Within an ML model of a learned potential, melt-quenched amorphous 71SiO₂–19SrO–10MgO (mol%) is found to have a ρ of 2.76 g cm⁻³.